Estimates for ideal, clean interfaces

crystal  theory  remark  separation work [J m⁻²]
In(001) (I4/mmm) with a NbIr3(110) (Pm-3m) overlayer  ML-predicted r2SCAN+rVV10  -  3.7
NbTe2(10-1) (C2/m) with a Pd7Se4(010) (P21212) overlayer  ML-predicted r2SCAN+rVV10  -  0.9
I4/mcm Ta5Si3(110) on P63/mmc Ti(0001)  ML-predicted r2SCAN+rVV10  -  5.1
HfZrO4(001) (P21) [ferroelectric hafnia (100)] with a BaHfN2(001) (P4/nmm) overlayer  ML-predicted r2SCAN+rVV10  -  0.9
MnTe(0001) (P63/mmc) with a Co(0001) (P63/mmc) overlayer  ML-predicted r2SCAN+rVV10  this method failed a lab check: work of separation  1.4
TiRu(110) (Pm-3m) with a Li(111) (Im-3m) overlayer  ML-predicted r2SCAN+rVV10  -  2.3
Hf3Te2(001) (I4/mmm) with a Tc(0001) (P63/mmc) overlayer  ML-predicted r2SCAN+rVV10  -  1.4
Er(10-10) (P63/mmc) with a ScPd3(100) (Pm-3m) overlayer  ML-predicted r2SCAN+rVV10  -  3.9